| Formula | Symmetry | Theory | Electrical resistivity at 300 K [μΩ cm] |
|---|---|---|---|
| Be2VAl | No. 225 | ML-DFT (PBEsol) | 23.7 |
| SnNb3Se6 | P41212 | ML-PBEsol + spin-orbit coupling | 159 |
| La8Ta7NbGe8 | C2 | ML-DFT (r2SCAN) | 175 |
| Cd2GaTi | No. 194 | ML-DFT (r2SCAN) | 32.0 |
| Fe4SiNi3 | No. 147 | ML-DFT (r2SCAN) | 16.8 |
| Hf4Zr8Mo3H4C8N3 | I-4m2 | ML-DFT (PBEsol) | 25.2 |
| Fe3Mo8W2 | Cmmm | ML-PBEsol + spin-orbit coupling | 26.1 |
| HfTiC | No. 216 | ML-DFT (r2SCAN) | 24.5 |
| Ca4Zr3N7 | No. 146 | ML-DFT (r2SCAN) | 103 |
| Rb2Zr | No. 194 | ML-DFT (r2SCAN) | 63 |
| LaPdTl | No. 189 | ML-DFT (r2SCAN) | 75 |
| AgZn2Ge2 | No. 3 | ML-DFT (r2SCAN) | 27.1 |